Estimates, from a fitted model

For each compound: ML-estimated static permittivity; ML-estimated formation enthalpy [eV per atom]; ML-estimated fundamental band gap [electronvolts]; ML-estimated bulk modulus K [GPa]; ML-estimated coefficient of linear thermal expansion [ppm/°C]
Ir0.39Sn0.61O2 (P42/mnm) is 13.4 -1.50 1.2 220 4.3
Sr2MnO2Br2 is 10.4 -2.62 3.6 49 17.9
Tl5Mo6ClO28 is 16.7 -1.45 3.1 46 17.4
Cr2SeO6 is 10.8 -1.67 2.4 190 6.9
MnNb₂O₉Sr₃ is 40.5 -3.09 2.4 140 8.8
InCuRhO4 is 12.6 -1.25 1.5 170 7.8
Mg3(AsO4)2 is 6.7 -2.39 5.6 80 9.0
As₅Li₂O₁₅Pr is 9.1 -1.92 4.9 72 9.9